These calculated values have been blurred a little, so none is exact

O at an interstitial site immediately neighbouring one Si atom in place of a host Hf atom in HfZrO4 (Pc) (an ordered alloy) was studied in approximate HSE06 (remark: some electrons of Si_Hf–O_i(-4) may be the host's own; Si_Hf–O_i(-4) may not be converged; some electrons of Si_Hf(-2) may be the host's own), where its pair binding energy (Si_Hf(-2) + O_i(-2) → Si_Hf–O_i(-4)) equals 0.33 eV.